Approximate values from a learned model (not simulated directly).

## InGaAs (In fraction 0.4375)/GaAsSb (Sb fraction 0.4375) heterojunction (substrate: InP(001))
ML-HSE06+SOC results
predicted band gap Eg of In0.4375Ga0.5625As: 0.63 eV

## GaAs0.125Sb0.875/CdS0.3125Se0.6875 on InP(001)
ML-HSE06+SOC results
predicted band gap Eg of GaAs0.125Sb0.875: 0.66 eV

## Si0.03125Ge0.96875/Si0.125Ge0.84375Sn0.03125 on Si(001)
ML-HSE06+SOC results
predicted band gap Eg of Si0.03125Ge0.96875: 0.480 eV

## GaSb/In0.5Al0.4375Ga0.0625As on GaAs(001)
ML-HSE06+SOC results
predicted band gap Eg of GaSb: 0.460 eV